Zn(SCN)2 (space group C2/c) was studied in ML-r2SCAN (remark: without LO-TO splitting), where its highest phonon wavenumber at q = 0 (without LO–TO splitting) equals 2240 cm^-1.
amorphous Ge24Te58Se18 was studied in ML-r2SCAN+D3 (remark: a learned potential made the glass), where its formation energy E_f equals 0.01 eV atom⁻¹.
C7H9AuCl2O (space group C2/m, no. 12) was studied in ML-r2SCAN+rVV10, where its electron effective mass equals 2.18 m0.
purple plague (111)/1L molybdenum disulfide was studied in ML-r2SCAN+rVV10, where its unrelaxed work of adhesion equals 0.72 J m⁻².
Within ML-r2SCAN, Mn3 Na2 S4 Te3 Y2 (space group P-1, no. 2) (calculated at 300 K) is found to have an isotopically pure κph of 1.18 W/mK.
Cr1 Mo1 Si1 W1 (space group Fmm2, no. 42) was studied in ML-PBEsol with spin–orbit coupling, where its electrical resistivity at 300 K equals 28.2 μΩ·cm.
Within ML-HSE06, Ag1 O2 Tm1 (space group P2221, no. 17) is found to have an ion-clamped dielectric constant of 4.34.
strontium orthotitanate (001) with a cesium hexachloroplatinate (110) overlayer was studied in ML-r2SCAN+rVV10 (remark: this method failed a lab check), where its ideal work of separation equals 0.29 J m⁻².
Within ML-HSE06 with spin–orbit coupling, an aluminum arsenide/InxGa1−xP (x = 0.625) heterostructure, coherently strained to (001)-oriented GaAs (remark: this method failed a lab check) is found to have a valence band offset of the first layer with respect to the second layer of -0.13 eV.
Within ML-r2SCAN+rVV10, Cu1 F1 Hg1 S1 (space group Pmma, no. 51) is found to have an electron effective mass of 0.39 m0.
Rb2HfTe4Se6S2 (space group P21) was studied in ML-r2SCAN+rVV10, where its estimated E_gap equals 1.01 eV.
Within ML-r2SCAN, a (11-20)-oriented surface of B2 Hg4 O8 Sr1 (space group R-3c, no. 167) (from the bulk band edges) is found to have an ionization potential (IP) of 6.24 eV.
In4 Mg1 Pd1 (space group P42/mmc, no. 131) was studied in ML-r2SCAN, where its bulk modulus B0 equals 61 GPa.
Within ML-r2SCAN+rVV10, Bi8 Ca1 Hf2 Sr3 Y2 (space group R3m, no. 160) is found to have a plasma frequency of 2.21 eV.
Within an ML model of a learned potential, a-SiTiON (20.9 at.% Si, 15.8 at.% Ti, 43 at.% O and 20.3 at.% N) is found to have a density (d) of 3.23 g/cm³.
Within ML-r2SCAN, Ca2Al2Co2Si3Ge (space group P-1) is found to have a shear modulus of 60 GPa.
Within ML-r2SCAN, Cu5 In1 Ni1 Pt1 (space group I4/mmm, no. 139) is found to have a ΔEf of -0.09 eV atom⁻¹.
amorphous silicon potassium boron oxide (K/(Si+K+B) = 0.3, B/(Si+K+B) = 0.12) was studied in ML-r2SCAN (remark: a learned potential made the glass), where its static relative permittivity equals 5.39.
A (111)-oriented surface of Mg1 Pt5 (space group F-43m, no. 216) was studied in ML-r2SCAN, where its surface energy σ equals 1.55 J m⁻².
Within ML-HSE06 with spin–orbit coupling, a Zn0.6875Mg0.3125S0.625Te0.375/germanium heterostructure, coherently strained to (001)-oriented ZnSe0.875Te0.125 (remark: this method failed a lab check) is found to have a conduction band offset of the second layer with respect to the first layer of -0.33 eV.
Within ML-r2SCAN, amorphous germanium titanium scandium oxide (Ti/(Ge+Ti+Sc) = 0.28, Sc/(Ge+Ti+Sc) = 0.14) (remark: a learned potential made the glass) is found to have a formation energy E_f of -2.54 eV atom⁻¹.
Within ML-r2SCAN+rVV10, Cs2 Hf1 Se3 (space group Cmcm, no. 63) is found to have an estimated E_gap of 1.85 eV.
Pd(111) on B-ended TiB2(0001) (aluminium diboride structure) was studied in ML-r2SCAN+rVV10 (remark: this method failed a lab check), where its ideal work of separation equals 4.51 J m⁻².
Within ML-r2SCAN+rVV10, chromium(110) on cobalt monosilicide (110) (FeSi type) (remark: this method failed a lab check) is found to have an ideal work of separation of 3.96 J m⁻².
Within ML-r2SCAN, O6 Po1 Ti2 (space group P-1, no. 2) is found to have a ΔEf of -2.57 eV atom⁻¹.
Ca1 Mn1 S4 Si1 (space group I-4, no. 82) was studied in ML-r2SCAN, where its hole effective mass equals 6.5 m0.
Ba1 Bi1 Pd1 (space group P4/nmm, no. 129) was studied in ML-PBEsol, where its ΔEf equals -0.69 eV atom⁻¹.
nickel bromide (0001) with an yttrium oxyfluoride (0001) overlayer was studied in ML-r2SCAN+rVV10 (remark: this method failed a lab check), where its ideal work of separation equals 0.25 J m⁻².
Within ML-r2SCAN, TiTe on SiGe(001) is found to have an interfacial energy per unit area (γ_int) of 0.62 J m⁻².
Ag16 In15 O16 Se16 Y1 (space group C2, no. 5) was studied in ML-HSEsol, where its estimated E_gap equals 0.77 eV.
Within ML-r2SCAN+rVV10, Cr(110) on Ti2N(101) (anti-rutile structure) (remark: this method failed a lab check) is found to have an ideal work of separation of 3.25 J m⁻².
a Ca5Ag3/4H-SiC(0001) stack was studied in ML-r2SCAN with HSE06 band edges (remark: this method failed a lab check), where its ΦBn equals 1.23 eV.